Machine-learning estimates, not calculations

## cubic AcH2(111) on cubic PtAl(100)
ML-r²SCAN+rVV10 results
work of separation: 2.09 J/m²

## Ag(111)/ZnAl2O4(001)
ML-r²SCAN+rVV10 results
remark: this method failed a lab check: a work of adhesion's change between two substrates
work of separation: 0.72 J/m²

## Pnma Pd3B(010) on I4/mcm CuAl2(110)
ML-r²SCAN+rVV10 results
work of separation: 3.59 J/m²

## hexagonal YCu5(10-10) on rhombohedral Sr2NI(0001)
ML-r²SCAN+rVV10 results
remark: this method failed a lab check: work of separation
work of separation: 0.56 J/m²

## MAX-phase Ti2AlN(0001) on tetragonal YB4(100)
ML-r²SCAN+rVV10 results
work of separation: 2.99 J/m²

## cubic SrTiO3(110) on monoclinic BaTi2O5(10-1)
ML-r²SCAN+rVV10 results
work of separation: 1.63 J/m²

## P-31m InSiTe3(0001) on I41/a HfGeO4(112)
ML-r²SCAN+rVV10 results
work of separation: 0.37 J/m²

## tetragonal AlInP2(001) [zincblende (100)] on rhombohedral NaInS2(10-14)
ML-r²SCAN+rVV10 results
work of separation: 0.81 J/m²

## P213 FeSi(100) on F-43m ZnTe(100)
ML-r²SCAN+rVV10 results
work of separation: 1.67 J/m²

## bcc Nb(110) on orthorhombic YF3(111)
ML-r²SCAN+rVV10 results
remark: this method failed a lab check: work of separation
work of separation: 1.01 J/m²

## tetragonal BaTiO3(110) on antifluorite K2Te(111)
ML-r²SCAN+rVV10 results
work of separation: 0.28 J/m²

## cubic MgPd(110) on fcc Ag(111)
ML-r²SCAN+rVV10 results
work of separation: 2.33 J/m²

## R-3 Mo3Te4(10-11) on R-3m BaSiF6(10-10)
ML-r²SCAN+rVV10 results
remark: this method failed a lab check: work of separation
work of separation: 0.36 J/m²

## rhombohedral KPrS2(10-14) on tetragonal Pr2O2Te(103)
ML-r²SCAN+rVV10 results
work of separation: 0.91 J/m²

## tetragonal Bi2O2Se(101) on orthorhombic LaAsTe(001)
ML-r²SCAN+rVV10 results
work of separation: 0.84 J/m²

## rhombohedral RbSmS2(0001) on cubic GaSb(111)A
ML-r²SCAN+rVV10 results
work of separation: 0.3 J/m²

## Pm-3m Ti3InN(111) on P63/mmc Ti(10-11)
ML-r²SCAN+rVV10 results
work of separation: 4.53 J/m²

## tetragonal NbP(001) on hexagonal Pm(0001)
ML-r²SCAN+rVV10 results
work of separation: 3.3 J/m²

## tetragonal FePt(100) on C40 TaGe2(10-11)
ML-r²SCAN+rVV10 results
work of separation: 3.78 J/m²

## orthorhombic Y4C5(010) on fcc Rh(100)
ML-r²SCAN+rVV10 results
work of separation: 4.11 J/m²

## fcc Pt(100) on L10 NbIr(110)
ML-r²SCAN+rVV10 results
work of separation: 6.72 J/m²

## Im-3m K(100) on P6/mmm YB2(11-20)
ML-r²SCAN+rVV10 results
work of separation: 0.77 J/m²

## Pnma PdSi(101) on Im-3m Na(110)
ML-r²SCAN+rVV10 results
work of separation: 1.51 J/m²

## hexagonal Cr2AlC(0001) on TiSi2(010) (Fddd)
ML-r²SCAN+rVV10 results
work of separation: 4.75 J/m²